Estimated by a model fitted to DFT

MgO in Fm-3m, Bi_i, q = +1, rock-salt / ML-estimated r2SCAN / long-range migration barrier 1.04 eV
Y3Al5O12 in Ia-3d, Ga_i, q = +3, garnet / estimated HSE06 / migration barrier 0.83 eV
AlAs, -2 state of Zr on Al moving with a neighbouring V_Al, zinc-blende / estimated r2SCAN / migration energy 1.95 eV
Si2N2O, C interstitial in the -2 charge state, orthorhombic / ML-r2SCAN / migration barrier 2.16 eV
zinc-blende ZnSe, Ga interstitial [+1] / ML-predicted r2SCAN / migration energy 0.99 eV
β-Ga2O3, Sr_i with charge +2 / estimated r2SCAN / long-range migration barrier 0.95 eV
HfSiO4, Re in interstitial configuration [+3], zircon-type / ML-predicted HSE06 / kinetic barrier to long-range diffusion 1.43 eV
BN in F-43m, Be_B–V_B complex carrying total charge -4, zinc-blende / ML-r2SCAN / kinetic barrier to long-range diffusion 2.92 eV
In0.5Ga0.5As, with In and Ga in alternate (001) planes (the real alloy is mostly random), Si(i) with charge +4 / ML-predicted HSE06 / migration enthalpy 1.48 eV
Sc2O3, interstitial Y atom in the +3 charge state, bixbyite / ML-estimated r2SCAN / kinetic barrier to long-range diffusion 2.12 eV
Al2O3, Fe interstitial with charge 0, corundum / estimated r2SCAN / migration energy 2.15 eV
rutile TiO2, Zn substituting Ti and migrating via a Ti vacancy with charge -6 / estimated r2SCAN / migration barrier 1.58 eV
ZnTe in F-43m, O_Te–V_Te pair [+2], zinc-blende / ML-r2SCAN / kinetic barrier to long-range diffusion 1.68 eV
rhombohedral LiTaO3, Pd(i)^+1 / estimated r2SCAN / diffusion barrier 1.1 eV
ZrO2 in P21/c, +4 state of the interstitial Mn atom, monoclinic / ML-HSE06 / long-range migration barrier 2.38 eV
BAs in F-43m, +1 state of the Si interstitial, zinc-blende / surrogate r2SCAN / activation energy for migration 1.51 eV